| Crystal | Theory | Remark | Result |
|---|---|---|---|
| HfSe3(001)/BaSnO3(110) heterojunction | ML-r²SCAN+rVV10 with HSE06 band edges | - | hole barrier from HfSe3 into BaSnO3 1.85 eV |
| TiO2(110) (P42/mnm)/BeO(10-10) heterojunction | ML-r²SCAN+rVV10 with HSE06 band edges | - | hole barrier from TiO2 into BeO 0.23 eV |
| P21/c NdSe2(100) on Pbam PbZrO3(001) | ML-r²SCAN+rVV10 with HSE06 band edges | 4f levels left out | hole barrier from NdSe2 into PbZrO3 2.27 eV |
| CaF2(111)/InN(11-20) heterojunction | ML-r²SCAN+rVV10 with HSE06 band edges | - | hole barrier from CaF2 into InN -4.31 eV |
| SrSi6N8(010)/GeSe(100) heterojunction | ML-r²SCAN+rVV10 with HSE06 band edges | - | hole barrier from SrSi6N8 into GeSe -1.54 eV |
| K2Se3(110)/GdTaO4(001) heterojunction | ML-r²SCAN+rVV10 with HSE06 band edges | 4f levels left out | hole barrier from K2Se3 into GdTaO4 2.89 eV |
| BaZrN2(001)/SnNb2O6(100) heterojunction | ML-r²SCAN+rVV10 with HSE06 band edges | - | hole barrier from BaZrN2 into SnNb2O6 0.97 eV |
| SrS2(112)/BaNiO3(10-10) heterojunction | ML-r²SCAN+rVV10 with HSE06 band edges | - | hole barrier from SrS2 into BaNiO3 2.51 eV |